Estimates, from a fitted model

# ML-estimated elastic constant C44 [GPa]; ML-estimated Debye temperature [K]
Pt2K4SeCl16: 8.7 161
N0.99B0.01: 0.61 93.1
V0.27Mn0.73: 105 449
YbB2Fe3: 99 442
In5IrPr: 42.3 244
LuRbCO5: 22.5 309
InPd2Ce2: 35.0 198
MnPb3Sb2O9: 49.9 306
W3As7: 96 376
Mg0.97Na0.03O: 142 919
Ti0.81V0.19: 45.6 303
Pd3Ge: 69 297
FeLiF3: 32.2 450
AlSe: 9.1 243
Nb0.4Mo0.6: 71 389
Cd2Si: 33.2 273